# Approximate values from a learned model

Task: estimate the ML-r2SCAN result for WMo2N3 (No. 8).
Answer: intrinsic resistivity at 300 K 30.3 uOhm cm

Q: What does ML-r2SCAN give for Sc4Nb5Te9 (P-6m2)?
A: The intrinsic resistivity at 300 K is 135 uOhm cm.

Q: What does ML-r2SCAN give for Tl3O (No. 162)?
A: The intrinsic resistivity at 300 K is 76 uOhm cm.

Q: What does ML-r2SCAN give for Sc5HfN6 (C2/m)?
A: The intrinsic resistivity at 300 K is 11.6 uOhm cm.

Q: What does ML-r2SCAN give for Mg14In9CoPd11 (Fmmm)?
A: The intrinsic resistivity at 300 K is 13.4 uOhm cm.

Task: estimate the ML-r2SCAN result for NdCuAl (P-62m).
Answer: intrinsic resistivity at 300 K 65 uOhm cm

Q: What does ML-r2SCAN give for Mg8Ti2Al7 (No. 152)?
A: The intrinsic resistivity at 300 K is 38.0 uOhm cm.

Task: estimate the ML-r2SCAN result for Sc2TiAu6 (No. 71).
Answer: intrinsic resistivity at 300 K 30.8 uOhm cm

Task: estimate the ML-r2SCAN result for YGa4Si4Ag3 (No. 12).
Answer: intrinsic resistivity at 300 K 34.5 uOhm cm

Q: What does ML-r2SCAN give for YMoAl4Ge2 (No. 166)?
A: The intrinsic resistivity at 300 K is 29.7 uOhm cm.

Q: What does ML-r2SCAN give for IrC (No. 225)?
A: The intrinsic resistivity at 300 K is 12.4 uOhm cm.

Q: What does ML-r2SCAN give for Ga2BAs3Pd4 (No. 38)?
A: The intrinsic resistivity at 300 K is 36.5 uOhm cm.

Task: estimate the ML-r2SCAN result for Sm2Ni2Cd (No. 127).
Answer: intrinsic resistivity at 300 K 41.8 uOhm cm

Q: What does ML-PBEsol give for ZrC (No. 225)?
A: The intrinsic resistivity at 300 K is 16.5 uOhm cm.

Task: estimate the ML-PBEsol result for Sc4In3Sb (I4/mcm).
Answer: intrinsic resistivity at 300 K 84 uOhm cm

Task: estimate the ML-PBEsol result for Cu31Ag9 (No. 1).
Answer: intrinsic resistivity at 300 K 2.60 uOhm cm

Q: What does ML-r2SCAN give for Mg3Mo2Al18 (No. 227)?
A: The intrinsic resistivity at 300 K is 58 uOhm cm.

Q: What does ML-r2SCAN give for MnCoPt3 (No. 63)?
A: The intrinsic resistivity at 300 K is 16.4 uOhm cm.

Task: estimate the ML-r2SCAN result for Ti5Cd4Pd2Pb4C5 (No. 123).
Answer: intrinsic resistivity at 300 K 24.8 uOhm cm

Task: estimate the ML-r2SCAN result for BaCa6In9Fe5Pt6 (No. 11).
Answer: intrinsic resistivity at 300 K 69 uOhm cm

Q: What does ML-r2SCAN give for RhBe4 (No. 87)?
A: The intrinsic resistivity at 300 K is 14.5 uOhm cm.

Q: What does ML-r2SCAN give for HoHf2Si2 (No. 139)?
A: The intrinsic resistivity at 300 K is 34.8 uOhm cm.

Q: What does ML-r2SCAN give for Sr3MnN4 (No. 1)?
A: The intrinsic resistivity at 300 K is 144 uOhm cm.

Task: estimate the ML-r2SCAN result for AgCu2Se2 (No. 164).
Answer: intrinsic resistivity at 300 K 51 uOhm cm